Estimated by a model fitted to DFT

surrogate r2SCAN+rVV10 run on I4/mcm Nb5Si3(101) on I4/mmm KAgO(101) (remark: this method failed a lab check: work of separation) finished: interface separation energy = 1.84 J m⁻²
surrogate r2SCAN+rVV10 run on Cmc21 MoP2(010) on P42/mmc PtS(110) (remark: this method failed a lab check: work of separation) finished: interface separation energy = 1.82 J m⁻²